Estimated by a model fitted to DFT

1. ordered Hf0.5Zr0.5O2 (space group Pc), Sc–N complex (Sc_Hf–N_i), ordered alloy structure: surrogate HSE06 hybrid DFT complex binding energy (positive means attraction) for Sc_Hf^{-1} + N_i^{+2} → (Sc_Hf-N_i)^{+1} 0.71 eV